Machine-learning estimates:

- monoclinic Ga₄GeO₈ (C2/m, No. 12), molybdenum at the oxygen position: ML-HSE06 (remark: further charges may be stable) (0/−1) level relative to the valence band maximum 3.76 eV
- triclinic ordered GeSe₀.₇₅S₀.₂₅ (P-1, No. 2), nitrogen at the selenium position: ML-r2SCAN+rVV10 with HSE06 band edges (remark: further charges may be stable) (0/−1) level relative to the valence band maximum 0.13 eV
- monoclinic sodium zinc arsenate (NaZnAsO₄) (P2₁/c, No. 14), sodium vacancy: ML-r2SCAN with HSE06 band edges (remark: further charges may be stable) (0/−1) level relative to the valence band maximum 1.53 eV
- Ag2CdSnS4 (I-42m), Li on Cd's site: ML-r2SCAN+rVV10 with HSE06 band edges (remark: further charges may be stable) (0/−1) level relative to the valence band maximum 0.06 eV